These calculated values have been blurred a little, so none is exact

Formula & Space group & System & Functional & Remark & Result \\
\hline
Hf0.5Zr0.5O2 in hafnia's polar orthorhombic form, with Hf and Zr in alternate (001) planes & - & Ta_Hf-O_i pair & approximate HSE06 & the host may rearrange around Ta_Hf–O_i(-7); Ta_Hf–O_i(-7) may not be converged; some electrons of Ta_Hf–O_i(-7) may be the host's own; some electrons of Ta_Hf(-4) may be the host's own & binding energy at E_F = the conduction band's bottom -0.29 eV \\
HfO2 & Pca21 & single Ti atom replacing Hf and the V_Hf defect side by side & approximate HSE06 & Ti_Hf–v_Hf(-6) may not be converged; Ti_Hf–v_Hf can rearrange into a lower defect; v_Hf(-4) may not be converged; v_Hf can rearrange into a lower defect & defect-pair binding energy for Ti_Hf(-2) + v_Hf(-4) → Ti_Hf–v_Hf(-6) -1.21 eV \\
alpha-quartz SiO2 & - & single As atom replacing Si and B substituting for Si side by side & approximate HSE06 & - & fixed-charge binding energy for As_Si(+1) + B_Si(-1) → As_Si–B_Si(0) 1.17 eV \\
litharge-type SnO & - & interstitial Mg atoms in charge state +2 & approximate HSE06 & r2SCAN's barrier changed by +0.50 eV from the smaller supercell to the larger, so it may not be converged in the cell's size & activation energy for migration (in all three dimensions) 0.83 eV \\
baddeleyite (ZrO2) & - & Ca on Zr's site next to a vacancy of O & approximate HSE06 & - & (0/-1) level measured from the valence band maximum 3.87 eV \\
InGaZnO4 & P2/m & nearest-neighbour pair of substitutional N on the O site and N substituting for O, an ordered alloy & approximate HSE06 & N_O–N_O(+4) can rearrange into a lower defect; N_O–N_O(+4) may not be converged; N_O(+4) may not be converged & binding energy (positive if they attract) (N_O(0) + N_O(+4) → N_O–N_O(+4)) 3.02 eV \\
zinc-blende CdTe & - & As at a site normally held by Te with a single Ag atom replacing Cd as its nearest neighbour & approximate HSE06 & the host may rearrange around As_Te(+1) & binding energy for Ag_Cd(0) + As_Te(+1) + h⁺ → Ag_Cd–As_Te(+2) 0.86 eV \\
Si-I & - & nearest-neighbor pair of phosphorus at a silicon site and boron on the silicon site & approximate HSE06 & - & stabilization energy of the pair in B_Si(-1) + P_Si(+1) → B_Si–P_Si(0) 0.29 eV \\
bulk hexagonal BN & - & nearest-neighbour configuration of substitutional Mg on the B site and C occupying one N site & approximate HSE06 & C_N–Mg_B(-1) has rearranged away from the named sites; C_N–Mg_B(-2) has rearranged away from the named sites & energy of the -1/-2 transition below the conduction band bottom 2.48 eV \\
cubic diamond (C) & - & Si substituting for C next to substitutional Sn on the C sublattice & approximate HSE06 & - & +1/0 level relative to the VBM 1.87 eV \\
β-Si3N4 & - & complex of an extra O atom between lattice sites and the O_i defect at nearest-neighbour separation & approximate HSE06 & O_i–O_i can rearrange into a lower defect & binding energy with pair and constituents neutral 1.18 eV \\
α-Al2O3 & - & N occupying one O site paired with the Zn-on-Al substitution at nearest-neighbour distance & approximate HSE06 & - & defect-pair binding energy for N_O(0) + Zn_Al(-1) → N_O–Zn_Al(-1) 0.02 eV \\
In2O3 & Ia-3 & +1 state of F on the O site paired with a O vacancy, bixbyite & approximate HSE06 & r2SCAN's barrier changed by -0.48 eV from the smaller supercell to the larger, so it may not be converged in the cell's size; The final single points moved r2SCAN's barrier by +0.17 eV, so it depends on the k-points, or on which electronic state a run finds; At the lowest form or the saddle a carrier is only weakly bound, and spreads over much of the supercell & migration enthalpy (in all three dimensions) 1.39 eV \\
hexagonal La2O3 & P-3m1 & Ge_La substitution next to substitutional Si on the La sublattice & approximate HSE06 & - & pair binding energy at total charge +2 -0.27 eV \\
4H-SiC & - & substitutional magnesium on the silicon sublattice & approximate HSE06 & - & 0/-1 level relative to the VBM 0.56 eV \\
In0.5Ga0.5As, with In and Ga in alternate (001) planes (the real alloy is mostly random) & - & interstitial C [+2] & approximate r2SCAN & - & migration energy (within the (0 0 1) plane) 1.07 eV \\